{"formula": "LaLi3S3", "sg": "R-3", "xc": "ML-r2SCAN+rVV10 shifted to the HSE06 gap", "Abbe number": 17.0}
{"formula": "DyPdSi", "sg": "Pnma", "xc": "ML-DFT (r2SCAN)", "lowest plasma frequency [eV]": 3.13}